Surrogate-model predictions

At the surrogate r²SCAN+rVV10 level, a CuPd (110)/Nb₂O₅ (111) stack (remark: this method failed a lab check: a work of adhesion's change between two substrates) shows a work of separation W_sep of 1.09 J m⁻². According to surrogate r²SCAN+rVV10, P3̄m1 Tm₂O₂S (0001) grown on R3̄m Ba₃P₂O₈ (0001) has a work of separation W_sep of 0.48 J m⁻². At the surrogate r²SCAN+rVV10 level, I4₁md NbP (101) grown on P4/mmm PdHg (101) shows a work of separation W_sep of 2.31 J m⁻². According to surrogate r²SCAN+rVV10, Fm-3m LiH(100) on F-43m VFeSb(100) has a work of separation W_sep of 1.29 J m⁻². At the surrogate r²SCAN+rVV10 level, P4₂/mnm TaO₂ (100) grown on Pm3̄m Pd₃Sn (100) shows a work of separation W_sep of 1.64 J m⁻². According to surrogate r²SCAN+rVV10, Fm3̄m TbTe (100) grown on I4̄2m Cu₂ZnSiTe₄ (001) (remark: this method failed a lab check: work of separation) has a work of separation W_sep of 0.91 J m⁻². According to surrogate r²SCAN+rVV10, Fm3̄m Pt (100) grown on Pbca PdSe₂ (001) (remark: this method failed a lab check: work of separation) has a work of separation W_sep of 1.83 J m⁻². According to surrogate r²SCAN+rVV10, R3̄c NdAlO₃ (101̄1) grown on P6₃/mmc K₃Bi (0001) has a work of separation W_sep of 0.8 J m⁻². According to surrogate r²SCAN+rVV10, Pnma IrGe(001) on R-3m KLaO2(10-14) (remark: this method failed a lab check: work of separation) has a work of separation W_sep of 1.22 J m⁻². According to surrogate r²SCAN+rVV10, P6₃/mcm Sc₅Ge₃ (101̄0) grown on P6̄m2 NbN (101̄1) has a work of separation W_sep of 3.55 J m⁻². According to surrogate r²SCAN+rVV10, R3̄m Ge₄As₂Te₇ (0001) grown on P2/c InTaO₄ (010) has a work of separation W_sep of 0.47 J m⁻². At the surrogate r²SCAN+rVV10 level, P4/mmm Ba2Nb5O9(001) on P4/nmm BiOF(001) (remark: this method failed a lab check: work of separation) shows a work of separation W_sep of 1.02 J m⁻². At the surrogate r²SCAN+rVV10 level, F4̄3m SiGe (110) grown on I4/mmm Dy₂O₂Te (103) shows a work of separation W_sep of 1.23 J m⁻². According to surrogate r²SCAN+rVV10, Cmcm Zr₃AlN (021) grown on Cmcm TiSi₂ (010) has a work of separation W_sep of 3.84 J m⁻². According to surrogate r²SCAN+rVV10, P21/c MoO2(10-1) on P63/mmc Hf(10-11) has a work of separation W_sep of 4.08 J m⁻². At the surrogate r²SCAN+rVV10 level, Al3Sc(111) on NbN(110) (rock salt structure) (remark: this method has passed no lab check, and failed one on pairs that react) shows a work of separation W_sep of 3.09 J m⁻². At the surrogate r²SCAN+rVV10 level, P4/mmm CoPt (100) grown on P3̄m1 Er₂O₂Se (0001) (remark: this method failed a lab check: work of separation) shows a work of separation W_sep of 1.86 J m⁻². According to surrogate r²SCAN+rVV10, P6̄2m Pt₂Ge (112̄1) grown on Fm3̄m Ag (111) has a work of separation W_sep of 2.4 J m⁻². According to surrogate r²SCAN+rVV10, Fm-3m TaC(100) on Cmc21 MoP2(021) has a work of separation W_sep of 1.44 J m⁻². According to surrogate r²SCAN+rVV10, Pm3̄m TiRu (110) grown on P6₃/mmc CuS (0001) has a work of separation W_sep of 3.42 J m⁻². At the surrogate r²SCAN+rVV10 level, Pm-3n V3Sn(110) on Cmcm InI(010) (remark: this method failed a lab check: work of separation) shows a work of separation W_sep of 1.89 J m⁻². At the surrogate r²SCAN+rVV10 level, R3̄m RbDyO₂ (101̄4) grown on P4/nmm PrOCl (001) shows a work of separation W_sep of 0.35 J m⁻². At the surrogate r²SCAN+rVV10 level, Imma BaAg2(112) on P63/mmc BaAgP(10-10) (remark: this method failed a lab check: work of separation) shows a work of separation W_sep of 1.07 J m⁻². At the surrogate r²SCAN+rVV10 level, Fm-3m Co2MnAl(111) on Fm-3m K2PdCl6(111) (remark: this method failed a lab check: work of separation) shows a work of separation W_sep of 2.09 J m⁻². At the surrogate r²SCAN+rVV10 level, Pm3̄n Nb₃Au (100) grown on Pm3̄m PdCu₃ (100) shows a work of separation W_sep of 4.05 J m⁻². According to surrogate r²SCAN+rVV10, Fm-3m HoS(100) on I4/mmm Ca4Bi2O(001) (remark: this method failed a lab check: work of separation) has a work of separation W_sep of 0.65 J m⁻². According to surrogate r²SCAN+rVV10, a Cd (0001)/Ti₂N (111) stack (remark: this method has passed no lab check, and failed one on pairs that react) has a work of separation W_sep of 1.71 J m⁻². At the surrogate r²SCAN+rVV10 level, Pnma PtGe(011) on I-4 ZnGa2Se4(100) (remark: this method failed a lab check: work of separation) shows a work of separation W_sep of 0.57 J m⁻². According to surrogate r²SCAN+rVV10, a Pb (001)/polar orthorhombic hafnia-type HfO₂ (100) stack (remark: this method failed a lab check: a work of adhesion's change between two substrates) has a work of separation W_sep of 0.45 J m⁻². According to surrogate r²SCAN+rVV10, Al(001) on S-ended Ti2SC(0001) (211 MAX structure) (remark: this method has passed no lab check, and failed one on pairs that react) has a work of separation W_sep of 1.72 J m⁻². According to surrogate r²SCAN+rVV10, I4/mmm Sr₄As₂O (101) grown on P3̄m1 CaCd₂Sb₂ (101̄1) has a work of separation W_sep of 1.21 J m⁻². At the surrogate r²SCAN+rVV10 level, P3̄m1 HfTe₂ (0001) grown on P6₃/mmc Ti₂GaN (0001) shows a work of separation W_sep of 1.75 J m⁻².